Estimated by a model fitted to DFT

ML-estimated r2SCAN run on C, Te in interstitial configuration [0], diamond-cubic finished: long-range migration barrier = 5.94 eV
ML-predicted HSE06 run on zinc-blende ZnS, Re-on-Zn substitution next to substitutional P on the S site finished: reaction energy gain for P_S(0) + Re_Zn(+2) → P_S–Re_Zn(+2) = 0.94 eV
ML-HSE06 run on HfZrO4 (Pc), Mn occupying one Hf site paired with a vacancy on the O sublattice at nearest-neighbour distance, an ordered alloy finished: fixed-charge binding energy (q = -4) = 0.43 eV
estimated HSE06 run on rutile TiO2, interstitial O in the first coordination shell of Ag occupying one Ti site finished: binding energy at E_F = mid-gap = 0.27 eV
ML-HSE06 run on α-Al2O3, Al_O substitution paired with substitutional Be on the Al sublattice finished: binding energy (positive if they attract) (Al_O(+3) + Be_Al(-1) → Al_O–Be_Al(+2)) = 3.14 eV
ML-predicted HSE06 run on cubic AlAs, C_As-Ga_Al complex finished: energy lowering upon pairing, C_As(-1) + Ga_Al(0) → C_As–Ga_Al(-1) = -0.02 eV
estimated HSE06 run on α-quartz SiO2, first-neighbour pair formed by one Ag atom in place of a host Si atom and Li at an interstitial site (remark: shallow levels aren't counted) finished: (+1/0) level measured from the valence band maximum = 0.73 eV
surrogate HSE06 run on silicon, nearest-neighbor pair of substitutional Pt on the Si sublattice and Ag at a Si site finished: binding energy at E_F = the conduction band's bottom = 1.39 eV
estimated r2SCAN run on 4H-SiC, Si-site Sr with an adjacent Si vacancy [-2] finished: activation energy for migration = 4.04 eV
estimated r²SCAN run on β-Ga2O3, diffusion of interstitial vanadium, 5+ charge state finished: migration barrier = 1.04 eV
ML-r2SCAN run on GeO2 (P3121), interstitial Co diffusion, α-quartz, charge +3 finished: activation energy for migration = 0.37 eV
ML-HSE06 run on hafnon (HfSiO4), complex of Cl at an O site and Ni on the Hf site (remark: shallow levels aren't counted) finished: ε(+1/0) above the valence band maximum = 1.28 eV